# Learned estimates of DFT results for real and hypothetical materials (not simulated directly)

Calculations on AuGaS2 [I-42m] with ML-r2SCAN+rVV10 shifted to the HSE06 gap yield a c-axis refractive index at 589 nm of 2.68. Calculations on C12H9GeO4 [C2/c] with ML-r2SCAN+rVV10 yield an estimated dE_g^dir/d ln V of 1.04 eV.